## PbSi3 on amorphous ZrO2
ML-DFT (r2SCAN) results
remark: a learned potential made the glass
rigid work of separation: 1.04 J m-2

## amorphous In₀.₃₇Sn₀.₃₆Ga₀.₂₇O₁.₆₈
ML-DFT (r2SCAN) results
remark: a learned potential made the glass
low-frequency dielectric constant: 14.6

## InAs/In₀.₅Ga₀.₅As₀.₂₅P₀.₃₁₂₅Sb₀.₄₃₇₅, strained to InAs (001)
ML-HSE06 + spin-orbit coupling results
remark: this method failed a lab check
valence band step from the second layer to the first layer: -0.29 eV

## amorphous Si₀.₇₅Ba₀.₂₅OxNy (N/(N+O) = 0.41)
ML-r2SCAN with HSE06's shift results
remark: a learned potential made the glass; this method failed a lab check
predicted Tauc band gap: 4.82 eV

## Ga₀.₅₆₂₅Al₀.₄₃₇₅Sb/In₀.₁₈₇₅Al₀.₀₆₂₅Ga₀.₇₅Sb, strained to InAs₀.₀₆₂₅P₀.₉₃₇₅ (110)
ML-HSE06 + spin-orbit coupling results
remark: this method failed a lab check
conduction band step from the first layer to the second layer: -0.14 eV

## Li5Pt2 [C2/c], neutral Li vacancy, Li-rich
ML-DFT (r2SCAN) results
defect formation enthalpy ΔHf: 1.22 eV

## TlGaSe₃ [P2₁/c], Se on the Tl site (Se_Tl), in the growth limit that most favours this defect
ML-r2SCAN+rVV10 with HSE06 band edges results
remark: further charges may be stable
defect formation energy with EF halfway between the VBM and CBM: 0.72 eV

## BaBeIn₂(010) slab [C2/m]
ML-r2SCAN+rVV10 results
surface formation energy: 0.84 J m-2

## SbAsPb₂S₄Br₂ [P2₁/c]
ML-r2SCAN+rVV10 results
heat of formation: -0.54 eV per atom

## Ga₀.₆₈₇₅In₀.₃₁₂₅P/Ge, strained to GaAs (001)
ML-HSE06 + spin-orbit coupling results
remark: this method failed a lab check
valence band step from the second layer to the first layer: -0.93 eV

## CoY2O4 [Cmcm], Ti on Y's site
ML-hybrid DFT (HSE06) results
remark: further charges may be stable
(0/+1) defect level above the top of the valence band: 2.52 eV

## BeAuAlSnN₄ [I-4]
ML-DFT (r2SCAN) results
bulk elastic modulus: 179 GPa

## Pd₈Au₂Ge [P4/mmm], Pd–Au antisite pair, charge: 0
ML-DFT (r2SCAN) results
defect formation energy E_form of a closely spaced antisite pair: 0.27 eV

## Sn₂MoO₄(001) slab [P2₁/c], from the bulk band edges
ML-hybrid DFT (HSE06) results
valence band maximum below the vacuum level: 4.71 eV

## Sr₂Ga₂GeO₇ [P2₁]
ML-r2SCAN+U results
bulk elastic modulus: 91 GPa

## SI2 [Pnnm]
ML-hybrid DFT (HSE06) results
predicted band gap: 1.99 eV

## Rb2AgCuF6 [Fm-3m]
ML-DFT (r2SCAN) results
hole effective mass mh*: 0.77 m₀

## C₉H₇Mo₂N₇O₆ [P-1]
ML-hybrid DFT (HSE06) results
predicted band gap: 3.13 eV

## ZnSe₀.₈₇₅S₀.₁₂₅/AlSb₀.₂₅As₀.₇₅, strained to GaAs (001)
ML-HSE06 + spin-orbit coupling results
remark: this method failed a lab check
valence band step from the second layer to the first layer: -1.03 eV

## amorphous Si₀.₅₇B₀.₃Al₀.₁₃O₁.₇₈₅
ML-r2SCAN+rVV10 results
remark: a learned potential made the glass
Young's modulus (Y): 54 GPa

## R-3m Ti8C5(0001) on Fm-3m CaF2(111), fit 2
ML-r2SCAN+rVV10 with HSE06 band edges results
remark: this method failed a lab check
n-type barrier height: 1.99 eV

## GaAsSe₃(010) slab [Cmc2₁], from the bulk band edges
ML-hybrid DFT (HSE06) results
valence band maximum below the vacuum level: 5.72 eV

## Ti3SnAs8O24F8 [Cm], at 300 K
ML-r2SCAN+rVV10 results
isotopically pure lattice thermal conductivity: 2.43 W/(m·K)

## amorphous Al16Te75Se9
ML-r2SCAN with HSE06's shift results
remark: a learned potential made the glass; this method failed a lab check
predicted Tauc band gap: 0.68 eV